Machine-learning estimates, not calculations

Compound & Case & Functional & Migration barrier [eV] \\
\hline
anatase titania & indium hopping between interstitial positions, singly positive & ML-estimated r2SCAN & 0.87 \\